Predictions of a model fitted to DFT:

At the ML-r²SCAN level, a (101)-oriented surface of zirconium germanate (ZrGeO4) (I4_1/amd) shows a tensile surface stress averaged over directions of 0.1 N/m.

At the ML-r²SCAN+rVV10 level, Pu2SeS2(20-1) surface (C2/m) shows a tensile surface stress averaged over directions of 0.7 N/m.

According to ML-r²SCAN, the (210) surface of PtSO4 (P2221) has a tensile surface stress averaged over directions of 0.3 N/m.

According to ML-r²SCAN, the (20-21) surface of YMgBi (P-62m) has a tensile surface stress averaged over directions of 1.1 N/m.

According to ML-r²SCAN+rVV10, Rh4Ca4Br5(001) surface (C2/m) has a tensile surface stress averaged over directions of 0.1 N/m.

According to ML-r²SCAN, Rh5Sc2Y6(010) surface (Cm) has a tensile surface stress averaged over directions of 1.1 N/m.

According to ML-r²SCAN, MnCuBi2S5(102) surface (P4/mmm) has a tensile surface stress averaged over directions of 0.4 N/m.

According to ML-r²SCAN+rVV10, the (010) surface of BaGa4Se7 (Pc) has a tensile surface stress averaged over directions of 0.2 N/m.